- Al0.9375In0.0625As/GaAs0.625Sb0.375 heterojunction (substrate: AlAs0.625P0.375(001)): ML-HSE06 + spin-orbit coupling (remark: this method failed a lab check) valence band offset E_v(Al0.9375In0.0625As) − E_v(GaAs0.625Sb0.375) -1.1 eV
- In0.375Ga0.625As0.875Sb0.125/In0.75Al0.25P heterojunction (substrate: InP(110)): ML-HSE06 + spin-orbit coupling (remark: this method failed a lab check) valence band offset E_v(In0.375Ga0.625As0.875Sb0.125) − E_v(In0.75Al0.25P) 0.7 eV
- In0.9375Ga0.0625As0.9375Sb0.0625/In0.6875Al0.3125As0.75Sb0.25 heterojunction (substrate: InAs(001)): ML-HSE06 + spin-orbit coupling (remark: this method failed a lab check) valence band offset E_v(In0.9375Ga0.0625As0.9375Sb0.0625) − E_v(In0.6875Al0.3125As0.75Sb0.25) 0.0 eV
- In0.875Al0.125As0.0625P0.9375/In0.3125Al0.6875As0.5625Sb0.4375 heterojunction (substrate: InAs(001)): ML-HSE06 + spin-orbit coupling (remark: this method failed a lab check) valence band offset E_v(In0.875Al0.125As0.0625P0.9375) − E_v(In0.3125Al0.6875As0.5625Sb0.4375) -0.3 eV
- Zn0.8125Cd0.1875S0.625Te0.375/Si0.9375Sn0.0625 heterojunction (substrate: GaAs(110)): ML-HSE06 + spin-orbit coupling (remark: this method failed a lab check) valence band offset E_v(Zn0.8125Cd0.1875S0.625Te0.375) − E_v(Si0.9375Sn0.0625) -0.6 eV
- In0.75Al0.25As/In0.5Al0.5P heterojunction (substrate: GaP(110)): ML-HSE06 + spin-orbit coupling (remark: this method failed a lab check) valence band offset E_v(In0.75Al0.25As) − E_v(In0.5Al0.5P) 1.0 eV
- AlAs0.1875Sb0.8125/In0.375Al0.625As0.5Sb0.5 on GaSb(001): ML-HSE06 + spin-orbit coupling (remark: this method failed a lab check) valence band offset E_v(AlAs0.1875Sb0.8125) − E_v(In0.375Al0.625As0.5Sb0.5) 0.0 eV
- GaAs/In0.5625Al0.25Ga0.1875As0.8125P0.1875 on GaAs(001): ML-HSE06 + spin-orbit coupling (remark: this method failed a lab check) valence band offset E_v(GaAs) − E_v(In0.5625Al0.25Ga0.1875As0.8125P0.1875) 0.0 eV
- Si/Si0.78125Ge0.15625Sn0.0625 heterojunction (substrate: Si0.875Sn0.125(001)): ML-HSE06 + spin-orbit coupling (remark: this method failed a lab check) valence band offset E_v(Si) − E_v(Si0.78125Ge0.15625Sn0.0625) -0.1 eV
- In0.9375Ga0.0625As/In0.625Ga0.375As0.75Sb0.25 on InAs(110): ML-HSE06 + spin-orbit coupling (remark: this method failed a lab check) valence band offset E_v(In0.9375Ga0.0625As) − E_v(In0.625Ga0.375As0.75Sb0.25) -0.3 eV
- In0.3125Al0.6875As/In0.75Ga0.25As0.5P0.5 heterojunction (substrate: InP(110)): ML-HSE06 + spin-orbit coupling (remark: this method failed a lab check) valence band offset E_v(In0.3125Al0.6875As) − E_v(In0.75Ga0.25As0.5P0.5) -0.1 eV
- Si0.5625Ge0.40625Sn0.03125/ZnS0.375Se0.25Te0.375 heterojunction (substrate: Si0.28125Ge0.71875(110)): ML-HSE06 + spin-orbit coupling (remark: this method failed a lab check) valence band offset E_v(Si0.5625Ge0.40625Sn0.03125) − E_v(ZnS0.375Se0.25Te0.375) 0.7 eV
- CdS0.75Te0.25/Hg0.5Cd0.5S0.625Se0.375 on InP(001): ML-HSE06 + spin-orbit coupling (remark: this method failed a lab check) valence band offset E_v(CdS0.75Te0.25) − E_v(Hg0.5Cd0.5S0.625Se0.375) 0.2 eV
- AlP/Al0.5625Ga0.4375As on GaP0.875Sb0.125(001): ML-HSE06 + spin-orbit coupling (remark: this method failed a lab check) valence band offset E_v(AlP) − E_v(Al0.5625Ga0.4375As) -0.9 eV
- GaAs0.375Sb0.625/In0.25Ga0.75As0.9375P0.0625 heterojunction (substrate: CdSe0.6875Te0.3125(110)): ML-HSE06 + spin-orbit coupling (remark: this method failed a lab check) valence band offset E_v(GaAs0.375Sb0.625) − E_v(In0.25Ga0.75As0.9375P0.0625) 0.3 eV
- Al0.5Ga0.5As0.875Sb0.125/AlAs heterojunction (substrate: GaAs(001)): ML-HSE06 + spin-orbit coupling (remark: this method failed a lab check) valence band offset E_v(Al0.5Ga0.5As0.875Sb0.125) − E_v(AlAs) 0.6 eV
- Ge0.875Sn0.125/Si0.9375Ge0.0625 heterojunction (substrate: GaAs(110)): ML-HSE06 + spin-orbit coupling (remark: this method failed a lab check) valence band offset E_v(Ge0.875Sn0.125) − E_v(Si0.9375Ge0.0625) 0.8 eV
- AlAs0.5P0.5/In0.3125Ga0.6875As0.75Sb0.25 heterojunction (substrate: Al0.5Ga0.5P(001)): ML-HSE06 + spin-orbit coupling (remark: this method failed a lab check) valence band offset E_v(AlAs0.5P0.5) − E_v(In0.3125Ga0.6875As0.75Sb0.25) -1.5 eV
- Al0.125Ga0.875N/CdO heterojunction (substrate: ZnO(10−10)): ML-HSE06 + spin-orbit coupling (remark: this method failed a lab check) valence band offset E_v(Al0.125Ga0.875N) − E_v(CdO) -0.3 eV
- In0.25Ga0.75As/Hg0.375Zn0.625Se heterojunction (substrate: GaAs(001)): ML-HSE06 + spin-orbit coupling (remark: this method failed a lab check) valence band offset E_v(In0.25Ga0.75As) − E_v(Hg0.375Zn0.625Se) 0.5 eV
- In0.3125Al0.1875Ga0.5Sb/Hg0.0625Mg0.9375S0.6875Te0.3125 heterojunction (substrate: GaSb(001)): ML-HSE06 + spin-orbit coupling (remark: this method failed a lab check) valence band offset E_v(In0.3125Al0.1875Ga0.5Sb) − E_v(Hg0.0625Mg0.9375S0.6875Te0.3125) 1.7 eV
- Zn0.875Mg0.125S0.4375Se0.5625/Ge heterojunction (substrate: Ge(001)): ML-HSE06 + spin-orbit coupling (remark: this method failed a lab check) valence band offset E_v(Zn0.875Mg0.125S0.4375Se0.5625) − E_v(Ge) -1.7 eV
- Cd0.875Mg0.125Se0.25Te0.75/Hg0.0625Cd0.9375Te heterojunction (substrate: CdSe0.3125Te0.6875(001)): ML-HSE06 + spin-orbit coupling (remark: this method failed a lab check) valence band offset E_v(Cd0.875Mg0.125Se0.25Te0.75) − E_v(Hg0.0625Cd0.9375Te) -0.3 eV
- Al0.5625Ga0.4375As0.75P0.25/InP heterojunction (substrate: GaAs(001)): ML-HSE06 + spin-orbit coupling (remark: this method failed a lab check) valence band offset E_v(Al0.5625Ga0.4375As0.75P0.25) − E_v(InP) -0.1 eV
- In0.375Al0.5625Ga0.0625N/GaN heterojunction (substrate: ZnO(0001)): ML-HSE06 + spin-orbit coupling (remark: this method failed a lab check) valence band offset E_v(In0.375Al0.5625Ga0.0625N) − E_v(GaN) 0.0 eV
- In0.625Al0.375As/Hg0.4375Zn0.5625S0.4375Se0.4375Te0.125 heterojunction (substrate: GaAs0.33P0.67(110)): ML-HSE06 + spin-orbit coupling (remark: this method failed a lab check) valence band offset E_v(In0.625Al0.375As) − E_v(Hg0.4375Zn0.5625S0.4375Se0.4375Te0.125) 0.5 eV
- In0.0625Al0.75Ga0.1875N/GaN heterojunction (substrate: Al0.1875Ga0.8125N(0001)): ML-HSE06 + spin-orbit coupling (remark: this method failed a lab check) valence band offset E_v(In0.0625Al0.75Ga0.1875N) − E_v(GaN) -0.5 eV
- GaAs0.3125Sb0.6875/In0.625Ga0.375As heterojunction (substrate: GaAs(110)): ML-HSE06 + spin-orbit coupling (remark: this method failed a lab check) valence band offset E_v(GaAs0.3125Sb0.6875) − E_v(In0.625Ga0.375As) 0.6 eV
- AlAs/In0.4375Al0.5625As0.875Sb0.125 heterojunction (substrate: InP(001)): ML-HSE06 + spin-orbit coupling (remark: this method failed a lab check) valence band offset E_v(AlAs) − E_v(In0.4375Al0.5625As0.875Sb0.125) -0.3 eV
- GaAs0.5Sb0.5/In0.625Ga0.375P heterojunction (substrate: InP(001)): ML-HSE06 + spin-orbit coupling (remark: this method failed a lab check) valence band offset E_v(GaAs0.5Sb0.5) − E_v(In0.625Ga0.375P) 0.7 eV
- Al0.1875Ga0.8125Sb/InAs0.5P0.5 heterojunction (substrate: AlSb(001)): ML-HSE06 + spin-orbit coupling (remark: this method failed a lab check) valence band offset E_v(Al0.1875Ga0.8125Sb) − E_v(InAs0.5P0.5) 0.5 eV
- AlAs0.375P0.625/In0.0625Ga0.9375As heterojunction (substrate: AlP(110)): ML-HSE06 + spin-orbit coupling (remark: this method failed a lab check) valence band offset E_v(AlAs0.375P0.625) − E_v(In0.0625Ga0.9375As) -1.1 eV